Approximate values from a learned model for possibly hypothetical materials (not first-principles results):

Li4Y4Co4P3O20 in R3 by ML-r²SCAN+U and HSE06 → static dielectric constant ε0 13
Sc₇HfIr₄Ga₄ in No. 215, (221) face by ML-DFT-r2SCAN → surface energy 1.6 J m⁻²
SrPd3B in Pm-3m, (310) surface by ML-DFT-PBEsol → electron work function 3.5 eV
Au₂O₃ (010) with a NdHg (110) overlayer by ML-r²SCAN+rVV10 (remark: this method failed a lab check) → work of separation (WoS) 5.3 J m⁻²
MnTa gate electrode on a-HfSiO₄ by ML-DFT-r2SCAN (remark: a learned potential made the glass; this method failed a lab check) → EWF 4.2 eV
In0.8125Ga0.1875As0.1875P0.6875Sb0.125/Zn0.375Mg0.625Se0.875Te0.125 on InP(001) by ML-HSE06+SOC (remark: this method failed a lab check) → conduction band offset of Zn₀.₃₇₅Mg₀.₆₂₅Se₀.₈₇₅Te₀.₁₂₅ with respect to In₀.₈₁₂₅Ga₀.₁₈₇₅As₀.₁₈₇₅P₀.₆₈₇₅Sb₀.₁₂₅ 0.7 eV
ScGa2 on 6H-SiC(000-1) by ML-r²SCAN with HSE06 band edges (remark: this method failed a lab check) → electron barrier height 1.1 eV
Na₃Rh(HfO₃)₃ in No. 40 by ML-r²SCAN and HSE06 → static dielectric constant ε0 16
V on AlGaAs2(110) by ML-DFT-r2SCAN → specific interfacial energy 0.5 J m⁻²
CrPt gate electrode on a-ZrO₂ by ML-DFT-r2SCAN (remark: a learned potential made the glass; this method failed a lab check) → EWF 4.4 eV
Sr₂CaSiO₅ in No. 2, Ca vacancy, at the chemical potential limit most favorable to the defect by ML-r²SCAN with HSE06 band edges (remark: further charges may be stable) → midgap formation energy 0.0 eV
Al3Sc(111) on V-ended SrVO3(001) (cubic perovskite structure) by ML-r²SCAN+rVV10 (remark: this method failed a lab check) → interfacial cleavage energy 2.1 J m⁻²
Sc5MnRh6 in Immm by ML-DFT-r2SCAN → estimated VBM–CBM gap 0.0 eV
YAlₓSc₁₋ₓO₃ (x = 0.5)/LaScO₃ heterojunction on KNbO₃(001) by an ML model of a dielectric-dependent hybrid+SOC (remark: this method failed a lab check) → conduction band offset of LaScO₃ with respect to YAl₀.₅Sc₀.₅O₃ -0.3 eV
Cd₄BeO₅ in No. 14, neutral O vacancy, in the oxygen-rich limit by ML-DFT-r2SCAN → defect formation energy 2.4 eV
Ag₈Cd₁₅Al₈SnS₃₂ in No. 14, carriers: holes by ML-HSE06 with spin-orbit coupling where it matters, averaged at 300 K, over all directions → avg. mh* at the HSE06 level 2.2 mₑ
crystalline Sc3Zr on amorphous HfO2 by ML-DFT-r2SCAN (remark: a learned potential made the glass; this method failed a lab check) → EWF 3.4 eV
Ge₁₇Sb₁₀Te₇₃ glass by ML-r²SCAN+rVV10 (remark: a learned potential made the glass) → volumetric mass density 5.6 g/cm³
Co₂FeGa (111) on a Na₂S (111) substrate by ML-r²SCAN+rVV10 with HSE06 band edges (remark: this method failed a lab check) → electron barrier height 0.4 eV
HfTe₃ (001) on a BeO (112̄0) substrate by ML-r²SCAN+rVV10 with HSE06 band edges (remark: this method failed a lab check) → electron barrier height 5.6 eV
Ti₃O₃N₂ in No. 36 by ML-DFT-r2SCAN (remark: without LO-TO splitting) → top zone-centre optical mode 825 1/cm
R-3 MnTiO3(0001) on I-42d ZnSnAs2(110) by ML-r²SCAN+rVV10 (remark: this method failed a lab check) → work of separation (WoS) 0.7 J m⁻²
In0.125Al0.0625Ga0.8125As/In0.8125Ga0.1875P on InP(001) by ML-HSE06+SOC (remark: this method failed a lab check) → valence band offset of In₀.₁₂₅Al₀.₀₆₂₅Ga₀.₈₁₂₅As with respect to In₀.₈₁₂₅Ga₀.₁₈₇₅P 0.5 eV
MnFeIrV in F-43m by ML-DFT-r2SCAN → Drude plasma energy ħΩ_p 2.9 eV